{"compound": "rock-salt MgO(100) on top of orthorhombic Ag2GeS3(110)", "method": "ML-r2SCAN+rVV10 with HSE06 band edges", "valence band discontinuity ΔEv (positive if higher in the film) [eV]": -1.17}
{"compound": "NbCoRhZn", "space_group": "#216", "method": "ML-r²SCAN", "estimated bandgap energy [eV]": 0.00}
{"compound": "K5Al3F14", "space_group": "#14", "method": "ML-HSE06", "estimated bandgap energy [eV]": 9.37}
{"compound": "NiNb9O15", "space_group": "P-1", "system": "neutral O vacancy, O-rich", "method": "ML-r²SCAN", "formation enthalpy [eV]": 5.18}
{"compound": "sulvanite-type Cu3TaTe4", "system": "Cr at the Ta position (CrTa)", "method": "ML-DD-RSH-CAM", "remark": "further charges may be stable", "(-1/0) defect level above the top of the valence band [eV]": 0.64}
{"compound": "glassy Si0.65Al0.32Ti0.03O1.41N0.29", "method": "ML-r²SCAN", "remark": "a learned potential made the glass", "formation energy per atom (ΔEf) [eV atom⁻¹]": -2.61}
{"compound": "Ru(0001) on Ga2O3(0001) (corundum structure)", "method": "ML-r2SCAN+rVV10 with HSE06 band edges", "n-SBH [eV]": 1.79}
{"compound": "YbPt2Si2 (001)", "space_group": "#139", "method": "ML-r²SCAN", "work function Φ [eV]": 2.82}
{"compound": "NiGe on BeTe(001)", "method": "ML-r²SCAN", "interface energy per unit area [J/m^2]": 1.31}
{"compound": "amorphous Al45Si35Hf20 oxynitride with 10% N", "method": "ML-r2SCAN with HSE06's shift", "remark": "a learned potential made the glass; this method failed a lab check", "estimated optical band gap (Tauc) [eV]": 5.30}
{"compound": "SrCaHgP2", "space_group": "#36", "method": "ML-r2SCAN+rVV10", "electron effective mass [m_0]": 0.214}
{"compound": "cubic LuPd(100)/hexagonal MoTe2(0001) interface, coincidence cell 2", "method": "ML-r2SCAN+rVV10 with HSE06 band edges", "remark": "this method failed a lab check", "n-SBH [eV]": 0.40}
{"compound": "K6Be3CdSe5S2", "space_group": "#2", "method": "ML-r²SCAN", "modulus of rigidity [GPa]": 12.4}
{"compound": "Ca3Y6Be2ZnO15", "space_group": "#143", "system": "neutral O-site vacancy (VO), O-rich", "method": "ML-r²SCAN", "formation enthalpy [eV]": 5.68}
{"compound": "glassy Si0.7Ba0.21La0.06Hf0.03O1.35N0.28", "method": "ML-r2SCAN+rVV10", "remark": "a learned potential made the glass", "Young's modulus E [GPa]": 74}
{"compound": "Cu(111)/VN(110)", "method": "ML-r2SCAN+rVV10", "remark": "this method failed a lab check", "interfacial work of separation [J/m^2]": 2.84}
{"compound": "glassy Te58Se28As14", "method": "an ML model of a learned potential", "mass density (ρ) [g/cm³]": 5.27}
{"compound": "LaRuIrP2", "space_group": "#119", "system": "P–La exchange defect, charge: 0", "method": "ML-r²SCAN", "formation energy of a close antisite pair [eV]": 5.47}
{"compound": "Hf2GeTe4F2", "space_group": "#62", "method": "ML-r²SCAN", "optical dielectric constant": 10.5}
{"compound": "glassy Se74Sb18Al8", "method": "ML-r2SCAN+rVV10", "remark": "a learned potential made the glass", "Young's modulus E [GPa]": 18.5}
{"compound": "Ni(001) on TiSi2(001) (C49 structure)", "method": "ML-r2SCAN+rVV10", "remark": "this method failed a lab check", "interfacial work of separation [J/m^2]": 4.65}
{"compound": "Hf3Sc on amorphous HfSiO4", "method": "ML-r²SCAN", "remark": "a learned potential made the glass; this method failed a lab check", "eWF [eV]": 3.80}
{"compound": "Y8NiAs3Te4", "space_group": "#166", "method": "ML-r2SCAN+rVV10", "unscreened plasma frequency [eV]": 1.99}
{"compound": "Rh3PtGa2", "space_group": "Pmc21", "method": "ML-r²SCAN", "estimated bandgap energy [eV]": 0.00}